Machine-learning estimates for known or invented materials (not first-principles results)

Task: estimate the ML-r2SCAN result for Sc3CoMn2 (space group Cmmm).
Answer: elastic anisotropy (universal index) 0.45

Task: estimate the ML-r2SCAN with HSE06 band edges result for Cu on Zn's site in Zn3O(SO4)2 (space group P21/m) (in the growth that favours it most) (remark: further charges may be stable).
Answer: formation energy at the VBM for charge state +1 -0.65 eV